formula, symmetry, method, remark, predicted minimum direct band gap [eV]
Hg2NH2F3, "Pmn21, orthorhombic", ML-HSE06, -, 3.1
ZnLiAgSe2, "I-4m2, tetragonal", ML-r2SCAN, -, 1.2
U2Ra3S7, "C2, monoclinic", ML-r²SCAN+U, -, 0.8
Y4CuEr2O10, "P21/c, monoclinic", ML-r²SCAN+U, 4f levels left out, 2.1